Output of a DFT surrogate for real and hypothetical materials (not simulated directly)

| crystal | functional | remark | n-type SBH [eV] |
|---|---|---|---|
| Cmcm Y3Ge4(001) on P63/mmc InGaO3(10-12) | ML-r2SCAN+rVV10 with HSE06 band edges | this method failed a lab check | -0.39 |